Machine-learning estimates, not calculations

Compound, Functional, Interface separation energy [J/m^2]
F-43m BP(111)B on R-3 CaSnO3(0001), estimated r²SCAN+rVV10, 0.88